Surrogate-model predictions

ML-HSE06 gives the S_O-Zn_Sn complex in cassiterite (SnO2) a binding energy for S_O(+2) + Zn_Sn(0) → S_O–Zn_Sn(+2) of 3.95 eV.

ML-estimated HSE06 gives one Sc atom in place of a host C atom and one N atom in place of a host Si atom side by side in 4H-SiC a binding energy of the pair in charge state 0 of 3 eV.

ML-predicted HSE06 gives an extra C atom between lattice sites and the Ga_Al substitutional defect side by side in α-Al2O3 an energy released by the reaction Ga_Al(0) + C_i(+4) → Ga_Al–C_i(+4) of 0.14 eV.

surrogate HSE06 gives Be on the Si site paired with Li in place of one Si atom in low quartz (SiO2) a binding energy (positive if they attract) (Be_Si(-2) + Li_Si(-1) → Be_Si–Li_Si(-3)) of -0.44 eV.

ML-estimated HSE06 gives a complex of substitutional manganese on the indium sublattice and a hydrogen interstitial in crystalline InGaZnO4, with Ga and Zn ordered in rows a binding energy (positive if they attract) (Mn_In(0) + H_i(+1) → Mn_In–H_i(+1)) of 0.19 eV.

ML-predicted HSE06 predicts that the S_O-O_i pair in HfZrO4 (space group Pc) (an ordered alloy) has a fixed-charge binding energy (q = +4) of 3 eV.

ML-estimated HSE06 gives In occupying one Hf site and La at a site normally held by Hf on neighbouring sites in monoclinic HfO2 (space group P21/c) a binding energy (attraction positive) for In_Hf(-1) + La_Hf(-1) → In_Hf–La_Hf(-2) of -0.06 eV.

ML-DFT-HSE06 gives interstitial N next to interstitial vanadium (V, which isn't a vacancy) in diamond cubic Si (space group Fd-3m) a pair binding energy for (N_i–vanadium_i)^0 from N_i^- + vanadium_i^+ (isolated defects minus complex) of 2.29 eV.

surrogate HSE06 predicts that Pd on the C site paired with a N interstitial in diamond has a binding energy (attraction positive) for Pd_C(0) + N_i(+1) → Pd_C–N_i(+1) of 2.95 eV.

ML-estimated HSE06 gives the Si_Zr-Mn_i complex in monoclinic ZrO2 a binding energy (positive if they attract) (Si_Zr(0) + Mn_i(+1) → Si_Zr–Mn_i(+1)) of 1.28 eV.

ML-predicted HSE06 gives the H_i-Mn_i complex in sinoite (Si2N2O) an energy gain upon H_i(-1) + Mn_i(+1) → H_i–Mn_i(0) of 2.18 eV.

ML-HSE06 predicts that a Ge_In substitution paired with a P atom occupying an O site in bixbyite In2O3 has a complex binding energy, Ge_In(+1) + P_O(+5) → Ge_In–P_O(+6) of -0.82 eV.

surrogate HSE06 predicts that the 1NN complex of Mo at a site normally held by Ti with Sr occupying one Ti site in rutile TiO2 (space group P42/mnm) has a binding energy (positive if they attract) (Mo_Ti(+1) + Sr_Ti(-2) → Mo_Ti–Sr_Ti(-1)) of 0.16 eV.

ML-predicted HSE06 predicts that substitutional B on the Al sublattice paired with O at a N site in wurtzite AlN has a E_B (neutral) of 0.9 eV.

ML-predicted HSE06 predicts that a complex of the Zn-on-Sn substitution and the Nb-on-Sn substitution at nearest-neighbour separation in litharge-type SnO has a binding energy (positive if they attract) (between neutral defects) of 0.64 eV.

ML-estimated HSE06 hybrid DFT gives a complex of interstitial H and interstitial vanadium in MgO a binding energy (positive if they attract) (Fermi level at the valence band's top) of -1 eV.